Surrogate-model predictions

zinc blende InP, (Zn_In–Si_P) defect complex by ML-predicted HSE06 (remark: shallow levels aren't counted) => transition level above valence band (+2/+1) 0.08 eV
Si-I, (Fe_i–Zn_Si) defect complex by estimated HSE06 => binding energy (positive if they attract) (Zn_Si(-2) + Fe_i(+1) → Zn_Si–Fe_i(-1)) 1.3 eV
4H-SiC, (Bi_C–Al_Si) defect complex by ML-predicted HSE06 (remark: shallow levels aren't counted) => transition level above valence band (+2/+1) 0.05 eV
monoclinic HfO2 in P2_1/c, No. 14, (Ni_i–Te_O) defect complex by ML-estimated HSE06 (remark: shallow levels aren't counted) => transition level above valence band (+4/+2) 1.48 eV
bixbyite In2O3, (Y_In–Si_O) defect complex by ML-predicted HSE06 => binding energy (positive if they attract) (between neutral defects) -0.13 eV
wurtzite GaN in P6_3mc, No. 186, (Va_Ga–Re_Ga) defect complex by ML-HSE06 => binding energy (positive if they attract) (Re_Ga(+2) + v_Ga(0) → Re_Ga–v_Ga(+2)) 1.51 eV
α-Al2O3 in R-3c, No. 167, (Ti_Al–Fe_Al) defect complex by surrogate HSE06 (remark: shallow levels aren't counted) => transition level below conduction band (0/-1) 3.56 eV
m-ZrO2, (Mn_Zr–Ga_Zr) defect complex by ML-HSE06 => binding energy (positive if they attract) (Ga_Zr(0) + Mn_Zr(+2) → Ga_Zr–Mn_Zr(+2)) 0.49 eV
HfZrO4 in Pc, La on Hf's site next to Si on Zr's site, an ordered alloy by ML-predicted HSE06 => binding energy (positive if they attract) (La_Hf(-1) + Si_Zr(+1) → La_Hf–Si_Zr(0)) 0.71 eV
β-Ga2O3 in C2/m, Lu on Ga's site next to Zn on Ga's site by ML-HSE06 (remark: shallow levels aren't counted) => transition level above valence band (0/-1) 1 eV
alpha-quartz GeO2, (Ti_Ge–Br_O) defect complex by ML-HSE06 => binding energy (positive if they attract) (Fermi level at the host's own trapped hole's level) 0.19 eV
CdTe in F-43m, No. 216, Se_i diffusion, zinc-blende, +1 charge state by ML-r²SCAN => migration barrier 0.58 eV
cubic GaAs, (Li_i–Co_i) defect complex by ML-HSE06 (remark: shallow levels aren't counted) => transition level below conduction band (+2/0) 0.09 eV
alpha-quartz SiO2 in P3_221, No. 154, (H_i–Ag_Si) defect complex by ML-HSE06 => binding energy (positive if they attract) (Ag_Si(-2) + H_i(+1) → Ag_Si–H_i(-1)) 3.64 eV
La2O3 in P-3m1, No. 164, vacancy-mediated K diffusion on the La sublattice, hexagonal, -5 charge state by ML-HSE06 => migration barrier 1.8 eV
Si2N2O in Cmc21, Al on Si's site next to Zr on Si's site by ML-predicted HSE06 => binding energy (positive if they attract) (Al_Si(-1) + Zr_Si(-2) → Al_Si–Zr_Si(-3)) -1.06 eV